ML estimates for materials that may not exist.

Task: estimate the ML-DD-RSH-CAM result for Zr-site vanadium in K2ZrSi3O9 (P6_3/m) (remark: further charges may be stable).
Answer: (+1/0) defect level above the top of the valence band 2.3 eV

Task: estimate the ML-r2SCAN with HSE06 band edges result for a vacant Ge site in Hf3GeO8 (C222) (remark: further charges may be stable).
Answer: (+1/0) defect level above the top of the valence band 1.4 eV

Q: What does ML-r2SCAN+rVV10 with HSE06 band edges give for Al on Mg's site in MgCd4Te5 (R3m) (remark: further charges may be stable)?
A: The (+1/0) defect level above the top of the valence band is 1.8 eV.

Task: estimate the ML-DFT-HSE06 result for a N-on-Ga antisite in Ga27P26N (P1) (remark: further charges may be stable).
Answer: (+1/0) defect level above the top of the valence band 0.5 eV

Q: What does ML-DD-RSH-CAM give for a Pd-on-Cd antisite in Sr2CdPdO5 (Cmc2_1) (remark: further charges may be stable)?
A: The (+1/0) defect level above the top of the valence band is 2.0 eV.

Task: estimate the ML-r2SCAN with HSE06 band edges result for As-site N in cadmium diarsenide (CdAs2) (I4_122) (remark: further charges may be stable).
Answer: (+1/0) defect level above the top of the valence band 0.1 eV

Q: What does ML-DFT-HSE06 give for a Na interstitial in Li5Na3W4O16 (P1) (remark: further charges may be stable)?
A: The (+1/0) defect level above the top of the valence band is 4.7 eV.

Q: What does ML-r2SCAN with HSE06 band edges give for Zr-site Si in ZrMnP2S7 (P4_2/m) (remark: further charges may be stable)?
A: The (+1/0) defect level above the top of the valence band is 0.4 eV.

Q: What does ML-DD-RSH-CAM give for Al-site Si in ScAlN2 (Pmc2_1) (remark: further charges may be stable)?
A: The (+1/0) defect level above the top of the valence band is 4.4 eV.

Q: What does ML-DFT-HSE06 give for O-site Co in BaSr4Au2O8 (I4/mmm) (remark: further charges may be stable)?
A: The (+1/0) defect level above the top of the valence band is 1.6 eV.

Task: estimate the ML-DFT-HSE06 result for a H interstitial in CaMgB14 (Imma) (remark: further charges may be stable).
Answer: (+1/0) defect level above the top of the valence band 1.8 eV

Task: estimate the ML-DD-RSH-CAM result for a vacant O site in Mg2Ga7SbO14 (Cm) (remark: further charges may be stable).
Answer: (+1/0) defect level above the top of the valence band 2.7 eV

Q: What does ML-DD-RSH-CAM give for Te-site Sb in indium tellurate (In2TeO6) (P321) (remark: further charges may be stable)?
A: The (+1/0) defect level above the top of the valence band is 0.9 eV.

Q: What does ML-DFT-HSE06 give for Nb on Sn's site in Cu2CoSnS4 (I-42m) (remark: further charges may be stable)?
A: The (+1/0) defect level above the top of the valence band is 0.6 eV.

Task: estimate the ML-DD-RSH-CAM result for a H interstitial in HgZnSe2 (Pna2_1) (remark: further charges may be stable).
Answer: (+1/0) defect level above the top of the valence band 1.4 eV

Task: estimate the ML-DFT-HSE06 result for a Ga-on-Ge antisite in SrGa2Ge2O8 (P2_1/c) (remark: further charges may be stable).
Answer: (+1/0) defect level above the top of the valence band 0.8 eV

Task: estimate the ML-r2SCAN+rVV10 with HSE06 band edges result for a vacant Rb site in Rb2YScSe4 (P2/m) (remark: further charges may be stable).
Answer: (+1/0) defect level above the top of the valence band 0.1 eV

Task: estimate the ML-r2SCAN with HSE06 band edges result for a Lu-on-Al antisite in Lu5AlTe9 (P-1) (remark: further charges may be stable).
Answer: (+1/0) defect level above the top of the valence band 0.0 eV

Q: What does ML-DFT-HSE06 give for C on N's site in BaCa2C9N14 (Pc) (remark: further charges may be stable)?
A: The (+1/0) defect level above the top of the valence band is 1.1 eV.

Q: What does ML-r2SCAN with HSE06 band edges give for a vacant Tl site in TlRh(CO3)2 (R-3) (remark: further charges may be stable)?
A: The (+1/0) defect level above the top of the valence band is 0.5 eV.

Task: estimate the ML-DFT-HSE06 result for Nb-site Zn in Nb2Pd3Se8 (Pbam) (remark: further charges may be stable).
Answer: (+1/0) defect level above the top of the valence band 0.3 eV

Q: What does ML-DD-RSH-CAM give for V on Ta's site in LuTaO4 (C2/c) (remark: further charges may be stable)?
A: The (+1/0) defect level above the top of the valence band is 1.1 eV.

Task: estimate the ML-r2SCAN with HSE06 band edges result for Fe on Li's site in LiPrO2 (P21/c) (remark: further charges may be stable; 4f levels left out).
Answer: (+1/0) defect level above the top of the valence band 3.5 eV

Q: What does ML-r2SCAN+rVV10 with HSE06 band edges give for I on Se's site in HfAg2SnSe4 (I222) (remark: further charges may be stable)?
A: The (+1/0) defect level above the top of the valence band is 0.9 eV.